Estimated by a model fitted to DFT

ML-estimated HSE06 run on wurtzite ZnO, B_Zn-Fe_Zn pair finished: binding energy at E_F = mid-gap = -0.29 eV
ML-HSE06 run on zinc-blende BN, Al_B-P_B pair finished: fixed-charge binding energy for Al_B(0) + P_B(+2) → Al_B–P_B(+2) = -0.03 eV
ML-estimated HSE06 run on wurtzite AlN, Y on Al's site next to interstitial Al finished: binding energy (positive if they attract) (between neutral defects) = 0.74 eV
ML-estimated HSE06 run on beta-Si3N4, Mn on Si's site next to a vacancy of N finished: binding energy (attraction positive) for Mn_Si(-1) + v_N(-1) → Mn_Si–v_N(-2) = 2.33 eV
ML-predicted r2SCAN run on CaF2 (space group Fm-3m), interstitial Sn diffusion, fluorite-type, charge 0 finished: hopping barrier for long-range diffusion = 0.86 eV
ML-predicted HSE06 run on rutile SnO2 (space group P42/mnm), 1NN complex of S substituting for O with the F interstitial finished: neutral binding energy = 0.9 eV
ML-predicted HSE06 run on wurtzite GaN (space group P63mc), C_N substitutional defect and a single Ca atom replacing Ga on neighbouring sites (remark: shallow levels aren't counted) finished: ε(+4/+2) referenced to the valence band edge = 0.62 eV
ML-estimated HSE06 run on orthorhombic Si2N2O, 1NN complex of the Ta_Si substitutional defect with one Ba atom in place of a host Si atom finished: binding energy of the pair in charge state +2 = 0.31 eV
ML-estimated HSE06 run on α-quartz SiO2, single Mg atom replacing Si immediately neighbouring the Cu interstitial finished: stabilization energy of the pair in Mg_Si(0) + Cu_i(+2) → Mg_Si–Cu_i(+2) = 1.98 eV
surrogate HSE06 run on 4H-SiC, P_Si-V_C complex (remark: shallow levels aren't counted) finished: position of the +3/+2 level above the VBM = 0.67 eV
ML-HSE06 run on cubic Y2O3 (space group Ia-3), Mg at a site normally held by Y and Ca on the Y sublattice on neighbouring sites finished: binding energy (positive if they attract) (Ca_Y(-1) + Mg_Y(-1) → Ca_Y–Mg_Y(-2)) = -0.16 eV
surrogate r2SCAN run on HfO2, interstitial Pd atom with charge +2, monoclinic finished: migration enthalpy = 3.71 eV
ML-estimated HSE06 run on cubic diamond (C), interstitial Be in the first coordination shell of the Sb-on-C substitution finished: binding energy for Sb_C(+1) + Be_i(+1) → Sb_C–Be_i(+2) = -1.1 eV
ML-estimated HSE06 run on diamond-cubic Ge (space group Fd-3m), complex of substitutional Ru on the Ge sublattice and a missing Ge atom finished: binding energy (positive if they attract) (between neutral defects) = 2.44 eV
surrogate HSE06 run on diamond cubic Si, Ag in place of one Si atom next to a Na_i interstitial finished: reaction energy gain for Ag_Si(-2) + Na_i(+1) + e⁻ → Ag_Si–Na_i(-2) = 1.14 eV
ML-HSE06 run on anatase (TiO2), substitutional C on the Ti sublattice next to Se in place of one O atom finished: binding energy for C_Ti(0) + Se_O(+2) → C_Ti–Se_O(+2) = 1.93 eV